Rough figures, taken from calculations and perturbed at random.

In this work, the complex binding energy (neutral pair from neutral constituents, isolated defects minus complex) for the complex formed by an indium-for-gallium substitution and a silicon-for-gallium substitution (InGa–SiGa) in monoclinic Ga2O3 at the approximate HSE06 level is -0.2 eV.
For a system consisting of O on P's site next to interstitial H in zinc-blende GaP (F-43m), the approximate HSE06 complex binding energy (neutral pair from neutral constituents, isolated defects minus complex) is about 2.42 eV.
For the complex formed by a boron-for-carbon substitution and a scandium-for-silicon substitution (BC–ScSi) in 4H-SiC (P63mc) (remark: B_C–Sc_Si can rearrange into a lower defect), the complex binding energy (neutral pair from neutral constituents, isolated defects minus complex) at the approximate HSE06 level of theory is about 0.9 eV.
Result for the complex formed by a fluorine-for-oxygen substitution and a hafnium-for-silicon substitution (FO–HfSi) in alpha-quartz SiO2 (remark: the host may rearrange around F_O(0)), approximate HSE06 level, complex binding energy (neutral pair from neutral constituents, isolated defects minus complex): about 0.23 eV.
The complex binding energy (neutral pair from neutral constituents, isolated defects minus complex) for Cl on O's site next to Ga on Zn's site in wurtzite ZnO (P63mc), according to approximate HSE06, is about -0.98 eV.
Our approximate HSE06 estimate of the complex binding energy (neutral pair from neutral constituents, isolated defects minus complex) for interstitial H next to interstitial N in wurtzite AlN (P63mc) is 3.4 eV.
The complex binding energy (neutral pair from neutral constituents, isolated defects minus complex) that approximate HSE06 assigns to the complex formed by a boron-for-beryllium substitution and the hydrogen interstitial (B_Be–H_i) in wurtzite BeO is 4.1 eV.
The table lists the approximate HSE06 complex binding energy (neutral pair from neutral constituents, isolated defects minus complex) for Cl on S's site next to Cl on S's site in 2H-WS2 (P63/mmc) as about 0.03 eV.
The table lists the approximate HSE06 complex binding energy (neutral pair from neutral constituents, isolated defects minus complex) for the complex formed by interstitial oxygen and interstitial oxygen (O_i–O_i) in m-ZrO2 (remark: O_i–O_i(0) is lower with its parts further apart) as about -0.03 eV.
In this work, the complex binding energy (neutral pair from neutral constituents, isolated defects minus complex) for the complex formed by a boron-for-carbon substitution and a phosphorus-for-silicon substitution (BC–PSi) in 4H-SiC at the approximate HSE06 level is about 3.36 eV.
With the approximate HSE06 functional, the complex binding energy (neutral pair from neutral constituents, isolated defects minus complex) for the complex formed by a titanium-for-indium substitution and a zinc-for-indium substitution (TiIn–ZnIn) in bixbyite In2O3 (Ia-3) works out to about 2.70 eV.
For a system consisting of the complex formed by a cadmium-for-gallium substitution and an oxygen-for-nitrogen substitution (CdGa–ON) in wurtzite GaN, the approximate HSE06 complex binding energy (neutral pair from neutral constituents, isolated defects minus complex) is about 3.72 eV.
For the complex formed by an aluminum-for-lanthanum substitution and interstitial oxygen (Al_La–O_i) in A-La2O3, the complex binding energy (neutral pair from neutral constituents, isolated defects minus complex) expected from approximate HSE06 is 0.07 eV.
Note on the complex formed by a bismuth substitutional and the fluorine interstitial (Bi_Ge–F_i) in diamond-cubic Ge: complex binding energy (neutral pair from neutral constituents, isolated defects minus complex) with approximate HSE06 is about 1.35 eV.
Approximate HSE06 complex binding energy (neutral pair from neutral constituents, isolated defects minus complex) for the complex formed by a carbon-for-oxygen substitution and a silicon-for-indium substitution (CO–SiIn) in bixbyite In2O3 (Ia-3) (remark: C_O–Si_In(+3) has rearranged away from the named sites): about 1.05 eV.
Result for the complex formed by an iron-for-gallium substitution and an indium-for-gallium substitution (FeGa–InGa) in wurtzite GaN, approximate HSE06 level, complex binding energy (neutral pair from neutral constituents, isolated defects minus complex): about 0.18 eV.
In this work, the complex binding energy (neutral pair from neutral constituents, isolated defects minus complex) for the complex formed by a germanium-for-aluminum substitution and a titanium-for-aluminum substitution (GeAl–TiAl) in 2H-AlN at the approximate HSE06 level is about 0.79 eV.
